{"formula": "triclinic CrRa2O2S4", "sg": "P-1", "xc": "ML-r²SCAN+rVV10", "estimated band gap [eV]": 0.72}
{"formula": "orthorhombic Ag2SiAuO4", "sg": "Immm", "xc": "ML-DFT-HSE06", "estimated band gap [eV]": 0.91}
{"formula": "rhombohedral Al3MoTi2", "sg": "R-3m", "case": "(12-32) face", "xc": "ML-DFT-r2SCAN", "surface energy [J/m²]": 2.02}
{"formula": "LiTl(CO3)2", "sg": "R-3", "xc": "ML-DFT-HSE06", "estimated band gap [eV]": 3.52}